Crystal & Space group & Theory & Conduction-band effective mass [mₑ] \\
\hline
monoclinic Cs2CeLaSe4 & No. 10 & ML-r²SCAN+rVV10 & 6.3 \\
monoclinic CaZr4IrPd3O15 & No. 13 & ML-r2SCAN & 7.2 \\
triclinic Dy6NiCl10 & No. 2 & ML-r²SCAN+rVV10 & 1.72 \\
triclinic C20H22B2P2O14 & No. 2 & ML-r²SCAN+rVV10 & 5.5 \\
monoclinic C12H12Mg2S2 & No. 4 & ML-r²SCAN+rVV10 & 2.9 \\
rhombohedral Ba3MgIrO6 & No. 167 & ML-r2SCAN & 6.4 \\
tetragonal Ba2SrSc2O6 & No. 139 & ML-r2SCAN & 0.93 \\
cubic RbTaO3 & - & ML-r2SCAN & 0.45 \\